# ML estimates for materials that may not exist (not simulated directly)

According to ML-r2SCAN meta-GGA, W5Si6 in I4/mmm has an estimated E_g of 0.00 eV.
According to ML-r2SCAN meta-GGA, hexagonal Au6BaBiCu9Ga4 in P6_3/mmc has an estimated E_g of 0.00 eV.